Ba<sub>2</sub>PdSn (#11) was studied in ML-r²SCAN, where its plasma frequency equals 1.09 eV.

Sb4O4S3 (Amm2) was studied in ML-r²SCAN (remark: without LO-TO splitting), where its top zone-centre optical mode equals 603 cm^-1.

GaAs0.1875Sb0.8125/AlAs on AlP0.5625Sb0.4375(001) was studied in ML-HSE06+SOC (remark: this method failed a lab check), where its CBM of AlAs relative to GaAs<sub>0.1875</sub>Sb<sub>0.8125</sub> equals -0.20 eV.

O<sub>5</sub>Sr<sub>3</sub>Zr (#130) was studied in ML-r²SCAN, where its static dielectric constant equals 16.0.

Within ML-r²SCAN, GeOs<sub>2</sub>Si (#4) is found to have a shear modulus G of 88 GPa.

orthorhombic Zn<sub>2</sub>SnO<sub>4</sub> (001) [spinel (100)] deposited on hexagonal Hf<sub>2</sub>S (0001) was studied in ML-r2SCAN+rVV10 (remark: this method failed a lab check), where its interface separation energy equals 4.33 J m⁻².

AlNb<sub>6</sub>O<sub>27</sub>Sc<sub>2</sub>Ta<sub>3</sub> (#14) was studied in ML-r2SCAN+rVV10, where its shear modulus G equals 77 GPa.

In2Ni9Ge7 (P-3m1) was studied in ML-r²SCAN, where its resistivity ρ at 300 K equals 18.5 μΩ cm.

cubic ErAuSn (110) grown on ferroelectric orthorhombic HfO<sub>2</sub> (210) was studied in ML-r2SCAN+rVV10 with HSE06 band edges (remark: 4f levels left out), where its VBM of ErAuSn relative to HfO<sub>2</sub> equals 4.51 eV.

The (001) face of MgNaSb (#129) was studied in an ML model of the study of adsorption in HSE06 (starting from r2SCAN's structures), where its DFT-HSE06 adsorption energy of atomic hydrogen equals 1.60 eV.

Ni (001) in contact with litharge-structured SnO (001) was studied in ML-r2SCAN+rVV10 (remark: this method failed a lab check), where its work of interfacial separation per unit area equals 1.93 J m⁻².

Within ML-r²SCAN, Ga<sub>8</sub>InMg<sub>3</sub> (#156) is found to have a bulk modulus of 59 GPa.

Within ML-r2SCAN+rVV10, KRbFe2Co2S6 (P21) is found to have a hole effective mass m<sub>p</sub>* of 4.8 m₀.

Within ML-r²SCAN, the (0001) face of CaIr<sub>5</sub> (#191) is found to have an E<sub>vac</sub> − E<sub>F</sub> of 3.86 eV.

Within ML-r2SCAN+rVV10, a-B<sub>0.88</sub>Si<sub>0.12</sub> (2.452 g/cm3) (remark: a learned potential made the glass) is found to have a modulus of elasticity of 292 GPa.

Within an ML model of a dielectric-dependent hybrid+SOC, the interface of K<sub>0.5</sub>Na<sub>0.5</sub>Nb<sub>0.5</sub>Sb<sub>0.5</sub>O<sub>3</sub> with NaSbO<sub>3</sub>, coherently strained to (001)-oriented AgNbO<sub>3</sub> (remark: this method failed a lab check) is found to have a CBM of NaSbO<sub>3</sub> relative to K<sub>0.5</sub>Na<sub>0.5</sub>Nb<sub>0.5</sub>Sb<sub>0.5</sub>O<sub>3</sub> of -1.95 eV.